Surrogate-model predictions

cubic In2O3, Be_In-Mo_In complex
functional: estimated HSE06
binding energy with pair and constituents neutral: 2.21 eV